Surrogate-model predictions

Calculations on interstitial iron diffusion in SnO (P4/nmm) (tetragonal, charge 0) with ML-predicted HSE06 yield a migration energy of 0.63 eV. With ML-r2SCAN, we obtain for Co_int in the +3 charge state in ZrO2 (monoclinic) a migration barrier of 3.52 eV. With ML-predicted HSE06, we obtain for the Ge_Ga-V_Ga pair [+2] in GaSb (zinc-blende) a migration enthalpy of 1.97 eV. Calculations on diffusing F interstitials with charge -1 in TiO2 (rutile) with surrogate r2SCAN yield a hopping barrier for long-range diffusion of 0.48 eV. With ML-predicted r2SCAN, we obtain for the -2 state of the interstitial C atom in orthorhombic Si2N2O a migration barrier of 1.97 eV. With estimated HSE06, we obtain for the interstitial Sb atom carrying total charge 0 in Al2O3 (corundum) a migration barrier of 1.37 eV. Calculations on La on Ga moving with a neighbouring V_Ga carrying total charge -3 in GaP (zinc-blende) with estimated r2SCAN yield a migration energy of 2.46 eV. With surrogate HSE06, we obtain for Si(i) with charge 0 in wurtzite ZnO a migration barrier of 0.96 eV. Calculations on As_i^+1 in ZnS (zinc-blende) with surrogate r2SCAN yield a migration energy of 0.77 eV. With ML-r2SCAN, we obtain for interstitial Al atoms in the +1 charge state in HfZrO4 (Pc) (ordered ferroelectric) a migration barrier of 1.97 eV. With estimated r2SCAN, we obtain for Fe_i^+2 in SiGe (F-43m) (ordered zinc-blende) a migration barrier of 0.75 eV. With ML-estimated r2SCAN, we obtain for interstitially diffusing S [+2] in zinc-blende InP a migration enthalpy of 1.29 eV. With surrogate r2SCAN, we obtain for interstitially diffusing Mo in the 0 charge state in ZnTe (F-43m) (zinc-blende) a migration energy of 0.97 eV. Calculations on B migration by the interstitial mechanism in YOF (R-3m) (rhombohedral, charge +1) with ML-predicted HSE06 yield a migration barrier of 1.06 eV. With estimated HSE06, we obtain for Nb migration by the vacancy mechanism in C (Fd-3m) (diamond-cubic, on C's site, paired with a vacancy of C, charge -2) a kinetic barrier to long-range diffusion of 8.37 eV. With ML-predicted HSE06, we obtain for C_As bound to a nearest-neighbour As vacancy, q = 0 in GaAs (zinc-blende) a long-range migration barrier of 2.6 eV. With surrogate HSE06, we obtain for the Cu_Ca–V_Ca complex with charge -2 in CaF2 (fluorite-type) a migration energy of 1.79 eV. Calculations on Se substituting Ge and migrating via a Ge vacancy in the -2 charge state in Ge (diamond-cubic) with ML-predicted r2SCAN yield an activation energy for migration of 1.44 eV. With surrogate HSE06, we obtain for diffusing Pd interstitials in the 0 charge state in LiTaO3 (rhombohedral) a diffusion barrier of 0.75 eV. With surrogate HSE06, we obtain for Na atom at an interstitial site carrying total charge +1 in rock-salt MgO a migration energy of 0.99 eV. With ML-r2SCAN, we obtain for the interstitial Ga atom carrying total charge 0 in WSe2 (bulk 2H) a long-range migration barrier of 1.41 eV. Calculations on the +3 state of In(i) in monoclinic HfO2 with ML-estimated r2SCAN yield a long-range migration barrier of 2.35 eV. With ML-predicted r2SCAN, we obtain for Zr on the C site paired with a C vacancy in the -2 charge state in SiC (P63mc) (4H) a migration enthalpy of 4.55 eV. With ML-predicted r2SCAN, we obtain for W_In bound to a nearest-neighbour In vacancy [-2] in bixbyite In2O3 a long-range migration barrier of 3.22 eV.